Estimated by a model fitted to DFT

Calculations on Mn substituting for Al directly beside Mn substituting for Al in wurtzite AlN with surrogate HSE06 (remark: shallow levels aren't counted) yield a ε(-1/-2) referenced to the valence band edge of 3.06 eV. With ML-estimated HSE06, we obtain for one Ga atom in place of a host Hf atom in the first coordination shell of a single Ga atom replacing Hf in hafnon, HfSiO4 (remark: shallow levels aren't counted) a (-2/-4) level measured from the valence band maximum of 6.8 eV. With ML-estimated HSE06, we obtain for Fe on Zr's site next to Re on Zr's site in zircon, ZrSiO4 (remark: shallow levels aren't counted) a 0/-1 ionization level above the VBM of 3.95 eV. With ML-predicted HSE06, we obtain for lithium at an indium site paired with selenium replacing a phosphorus atom in zinc-blende InP (remark: shallow levels aren't counted) a ε(0/-1) referenced to the valence band edge of 0.1 eV. With surrogate HSE06, we obtain for one Zn atom in place of a host Ge atom and Ga substituting for Ge on neighbouring sites in rutile GeO2 (remark: shallow levels aren't counted) a ε(0/-1) above the valence band maximum of 0.64 eV. Calculations on the La-on-Hf substitution immediately neighbouring Ba on the Hf sublattice in m-HfO2 with ML-predicted HSE06 (remark: shallow levels aren't counted) yield a thermodynamic charge transition level (+1/0) from the valence band of 0.48 eV. With surrogate HSE06, we obtain for the Fe_Hf-Si_Hf pair in HfZrO4 (space group Pc) (an ordered alloy) (remark: shallow levels aren't counted) a -2/-3 level relative to the VBM of 5.22 eV. With surrogate HSE06, we obtain for the Mn_B-Na_B complex in bulk hexagonal BN (remark: shallow levels aren't counted) a -1/-2 thermodynamic level (from VBM) of 3.55 eV.